Fe3PdSb4 (space group No. 194) by ML-r²SCAN => reflectivity (550 nm) 54.7 %
Sr3Pd2Pt7 (space group No. 166) by ML-r²SCAN => reflectivity (550 nm) 61.5 %
LaNi2Zn5 (space group No. 71) by ML-r²SCAN => reflectivity (550 nm) 62.5 %
Sc4PtNi3 (space group No. 123) by ML-r²SCAN => reflectivity (550 nm) 33.4 %
CaAu3Ga2 (space group P63/mmc) by ML-r²SCAN => reflectivity (550 nm) 66.8 %
LaAl6Ge6 (space group No. 191) by ML-r²SCAN => reflectivity (550 nm) 56.5 %
Zr4RhAl (space group No. 97) by ML-r²SCAN => reflectivity (550 nm) 57.2 %
ScZnCuBi3Pd2 (space group No. 31) by ML-r²SCAN => reflectivity (550 nm) 58.9 %